{"compound": "Cu2SnS3", "space_group": "No. 44", "method": "ML-r2SCAN+rVV10", "plasma frequency [eV]": 0.52}
{"compound": "Mn2Au4Pd3", "space_group": "No. 12", "method": "ML-r2SCAN", "plasma frequency [eV]": 4.51}
{"compound": "Ca2CuIn8", "space_group": "No. 123", "method": "ML-r2SCAN", "plasma frequency [eV]": 5.75}
{"compound": "V2FeTi5", "space_group": "No. 55", "method": "ML-r2SCAN", "plasma frequency [eV]": 2.68}
{"compound": "La8Ba3Sb3", "space_group": "C2", "method": "ML-r2SCAN+rVV10", "plasma frequency [eV]": 1.31}
{"compound": "Mg3Cu8In", "space_group": "R3m", "method": "ML-r2SCAN", "plasma frequency [eV]": 6.13}
{"compound": "ScFe3P2", "space_group": "No. 194", "method": "ML-r2SCAN", "plasma frequency [eV]": 2.55}
{"compound": "LaNi6As4", "space_group": "P-6m2", "method": "ML-r2SCAN", "plasma frequency [eV]": 3.27}